The numbers that follow are not calculations or measurements: all are machine-learned estimates of what the specified method would give. Some random noise has been added.

Density functional theory with surrogate r2SCAN meta-GGA puts the best-site segregation energy for the TiSb/Si(001) interface with the Cu_i defect (remark: an idealized interface) at -1.0 eV.
We report the surrogate r2SCAN meta-GGA interfacial segregation energy for YGe on Si(111) with a single Cl interstitial at the interface (remark: an idealized interface) as -4.1 eV.
Next is the YZn/Si(001) interface with Cr at an interstitial site (remark: an idealized interface), where surrogate r2SCAN meta-GGA puts the interfacial segregation energy (energy at the preferred interface site, taking the semiconductor interior as zero) at -2.5 eV.
According to surrogate r2SCAN meta-GGA, the segregation energy for an interface between AuCu and Ge(110) containing an extra Fe atom between lattice sites (remark: an idealized interface) equals about -1.9 eV.
Property: minimum segregation energy (interface minus semiconductor interior, at the most favourable site); system: an extra Cu atom between lattice sites at the boundary between Ge(110) and a film of Li (bcc) (remark: an idealized interface); surrogate r2SCAN meta-GGA value: -1.8 eV.
The surrogate r2SCAN meta-GGA number for the dopant segregation energy (best interface site relative to the semiconductor interior, negative if the interface is preferred) of one Zn atom in place of a host Si atom located at the Si(111)/TiAl3 boundary (remark: an idealized interface) is about -1.6 eV.
Note that the surrogate r2SCAN meta-GGA bulk-to-interface segregation energy for Zn occupying one Ge site at the junction of PtGa2 (fluorite type) and Ge(111) (remark: an idealized interface) is about -0.7 eV.
Estimated segregation energy (best interface site versus semiconductor bulk, negative values favour pile-up) for substitutional Zn at the interface between NiGa and Si(001) (remark: an idealized interface) (surrogate r2SCAN meta-GGA): -1.65 eV.
According to surrogate r2SCAN meta-GGA, the segregation energy per dopant atom for an interface between amorphous TaYO4 and Si(001) containing the Au interstitial (remark: an idealized interface; a learned potential made the glass) equals about -1.9 eV.
For a system consisting of an interstitial Cr atom at the interface of Ge(001) with an overlayer of ZrSi (remark: an idealized interface), the surrogate r2SCAN meta-GGA dopant segregation energy is about -2.9 eV.
Here the segregation energy (final minus initial energy as the dopant leaves the semiconductor interior for the best interface site) for interstitial Hf at the Si(001) face beneath a layer of CaGe (remark: an idealized interface) is given by surrogate r2SCAN meta-GGA as -1.54 eV.
